Predictions of a model fitted to DFT for real and hypothetical materials.

crystal  symmetry  theory  predicted band gap [eV]
Hf2Zn3Al  No. 66  ML-HSE06  0.00